Machine-learning estimates, not calculations

[ML-r2SCAN] TiO2 (P42/mnm), Ta interstitial with charge +5, rutile: long-range migration barrier = 1.29 eV
[ML-r2SCAN] SiC (F-43m), Mg migration by the interstitial mechanism, 3C, charge +2: activation energy for migration = 2.55 eV
[surrogate HSE06] AlN, vacancy-mediated Sb_Al (V_Al partner) in the -3 charge state, wurtzite: rate-limiting migration barrier = 2.69 eV
[ML-estimated HSE06] Sc2O3, B atom at an interstitial site with charge -1, bixbyite: migration barrier = 2.09 eV
[estimated r2SCAN] ZnTe (F-43m), As hopping via vacancies, zinc-blende, on Te's site, paired with a vacancy of Te, charge 0: migration enthalpy = 1.71 eV
[estimated r2SCAN] GaSb (F-43m), substitutional Cd on the Ga sublattice diffusing with a Ga vacancy, q = 0, zinc-blende: energy barrier for diffusion (excluding formation) = 1.64 eV
[estimated r2SCAN] Ge, Ag atom at an interstitial site with charge 0, diamond-cubic: migration barrier = 0.24 eV
[surrogate HSE06] CdTe, Sc_Cd bound to a nearest-neighbour Cd vacancy in the -1 charge state, zinc-blende: migration enthalpy = 1.21 eV
[ML-r2SCAN] WC-type TaN, Sb substituting N and migrating via a N vacancy: migration barrier = 5.47 eV
[estimated HSE06] α-Al2O3, mobile interstitial W in charge state +6: kinetic barrier to long-range diffusion = 4.22 eV
[estimated r2SCAN] SrTiO3 (I4/mcm), Re atom at an interstitial site with charge +3, tetragonal: long-range migration barrier = 2.14 eV
[ML-r2SCAN] GeO2, interstitial P in the +3 charge state, α-quartz: diffusion barrier = 1.43 eV